hexagonal Ti(10-10)/cubic YN(100) interface; ML-r2SCAN+rVV10 with HSE06 band edges (remark: this method failed a lab check); electron Schottky barrier -0.2 eV
Cmcm LaRh(010) on R-3m RbLuSe2(10-14); ML-r2SCAN+rVV10 with HSE06 band edges (remark: this method failed a lab check); electron Schottky barrier 0.5 eV
hexagonal MoP(10-10)/hexagonal CaAgP(10-10) interface; ML-r2SCAN+rVV10 with HSE06 band edges (remark: this method failed a lab check); electron Schottky barrier 0.0 eV
cubic TmIn3(100)/cubic LiF(100) interface; ML-r2SCAN+rVV10 with HSE06 band edges (remark: this method failed a lab check; 4f levels left out); electron Schottky barrier 4.2 eV
cubic NbIr3(110)/rhombohedral Al2O3(0001) interface; ML-r2SCAN+rVV10 with HSE06 band edges (remark: this method failed a lab check); electron Schottky barrier 4.2 eV
Pm-3m NiAl(111) on I41/a CaWO4(101); ML-r2SCAN+rVV10 with HSE06 band edges (remark: this method failed a lab check); electron Schottky barrier 0.9 eV
P4/mmm TiAlN2(001) [rock salt (100)] on Pca21 PtGeSe(010); ML-r2SCAN+rVV10 with HSE06 band edges (remark: this method failed a lab check); electron Schottky barrier 0.3 eV
tetragonal PaAs2(001)/hexagonal GaN(10-10) interface; ML-r2SCAN+rVV10 with HSE06 band edges (remark: this method failed a lab check); electron Schottky barrier 1.1 eV
tetragonal CoPt(100)/orthorhombic BaCl2(100) interface; ML-r2SCAN+rVV10 with HSE06 band edges (remark: this method failed a lab check); electron Schottky barrier 2.4 eV
Fm-3m Ir(100) on P63mc AlN(0001)A, fit 2; ML-r2SCAN+rVV10 with HSE06 band edges (remark: this method failed a lab check); electron Schottky barrier 3.3 eV
orthorhombic Pd7Se4(100)/hexagonal BN(0001) interface; ML-r2SCAN+rVV10 with HSE06 band edges (remark: this method failed a lab check); electron Schottky barrier 3.0 eV
hexagonal Mg(10-11)/tetragonal AgGaSe2(110) interface; ML-r2SCAN+rVV10 with HSE06 band edges (remark: this method failed a lab check); electron Schottky barrier 0.0 eV
tetragonal Sn(101)/trigonal Te(10-10) interface; ML-r2SCAN+rVV10 with HSE06 band edges (remark: this method failed a lab check); electron Schottky barrier 0.3 eV
cubic Ca(110)/Co2O3(100) (C2/m) interface; ML-r2SCAN+rVV10 with HSE06 band edges (remark: this method failed a lab check); electron Schottky barrier 0.8 eV
monoclinic Nb2Se(100)/cubic SiGe(110) interface; ML-r2SCAN+rVV10 with HSE06 band edges (remark: this method failed a lab check); electron Schottky barrier 0.8 eV
cubic NdHg(100)/orthorhombic Bi2TeO6(010) interface; ML-r2SCAN+rVV10 with HSE06 band edges (remark: this method failed a lab check; 4f levels left out); electron Schottky barrier 0.1 eV
trigonal PtTe2(0001)/monoclinic MgV2O6(001) interface; ML-r2SCAN+rVV10 with HSE06 band edges (remark: this method failed a lab check); electron Schottky barrier 0.9 eV
Fm-3m Cu(111) on R-3m CdCN2(01-12); ML-r2SCAN+rVV10 with HSE06 band edges (remark: this method failed a lab check); electron Schottky barrier 2.0 eV
trigonal ZrTe2(0001)/orthorhombic BaBr2(100) interface; ML-r2SCAN+rVV10 with HSE06 band edges (remark: this method failed a lab check); electron Schottky barrier 2.7 eV
trigonal PtSe2(0001)/6H SiC(10-10) interface; ML-r2SCAN+rVV10 with HSE06 band edges (remark: this method failed a lab check); electron Schottky barrier 1.4 eV
monoclinic HfTe3(001)/cubic Si(111) interface; ML-r2SCAN+rVV10 with HSE06 band edges (remark: this method failed a lab check); electron Schottky barrier 0.5 eV
orthorhombic CaAg(111)/cubic RbCaF3(100) interface; ML-r2SCAN+rVV10 with HSE06 band edges (remark: this method failed a lab check); electron Schottky barrier 1.0 eV
Im-3m Fe(110) on R-3m NaLuS2(10-14); ML-r2SCAN+rVV10 with HSE06 band edges (remark: this method failed a lab check); electron Schottky barrier 0.6 eV
cubic Ti3InN(111)/cubic CsBr(110) interface; ML-r2SCAN+rVV10 with HSE06 band edges (remark: this method failed a lab check); electron Schottky barrier 1.4 eV
orthorhombic Fe3Al2Si4(001)/cubic SrTiO3(100) interface; ML-r2SCAN+rVV10 with HSE06 band edges (remark: this method failed a lab check); electron Schottky barrier 0.3 eV
C2 Ni5Ge3(100) on Pbca ZnAs(001); ML-r2SCAN+rVV10 with HSE06 band edges (remark: this method failed a lab check); electron Schottky barrier 0.8 eV
hexagonal Hf(10-10)/cubic CaTe(100) interface; ML-r2SCAN+rVV10 with HSE06 band edges (remark: this method failed a lab check); electron Schottky barrier 0.3 eV
hexagonal MoP(10-11)/cubic CaO(100) interface; ML-r2SCAN+rVV10 with HSE06 band edges (remark: this method failed a lab check); electron Schottky barrier 2.2 eV
cubic YPd3(110)/hexagonal Na3Sb(10-11) interface; ML-r2SCAN+rVV10 with HSE06 band edges (remark: this method failed a lab check); electron Schottky barrier 0.0 eV
hexagonal Tl(0001)/rhombohedral Bi2Te3(0001) interface; ML-r2SCAN+rVV10 with HSE06 band edges (remark: this method failed a lab check); electron Schottky barrier -0.9 eV
cubic Na(110)/rhombohedral KSmS2(10-14) interface; ML-r2SCAN+rVV10 with HSE06 band edges (remark: this method failed a lab check; 4f levels left out); electron Schottky barrier 0.2 eV
hexagonal C(0001)/tetragonal AgGaS2(103) interface; ML-r2SCAN+rVV10 with HSE06 band edges (remark: this method failed a lab check); electron Schottky barrier 0.4 eV